Values estimated by a neural network for real and hypothetical materials (not calculations).

amorphous Nb0.67Ti0.13Al0.11Si0.09O2.28 by ML-r²SCAN (remark: a learned potential made the glass) -> dielectric constant κ (static) 18.8